Machine-learning estimates, not calculations

Formula	Space group	Case	Method	Binding energy of the neutral pair [eV]
monoclinic HfO2	P21/c	K occupying one Hf site as a nearest neighbour of a single Co interstitial	estimated HSE06	6.24